Compound & Space group & Functional & α$_{V}$/3 at 300 K (r2SCAN) [×10⁻⁶ K⁻¹] \\
\hline
orthorhombic Sr$_{2}$Ta$_{21}$Al$_{5}$Pd$_{4}$ & Immm & ML-r2SCAN, quasi-harmonic to first order & 7.2 \\